Q: What does ML-r2SCAN+rVV10 with HSE06 band edges give for Pt(001) on CaTiO3(100)?
A: The electron barrier is 0.71 eV.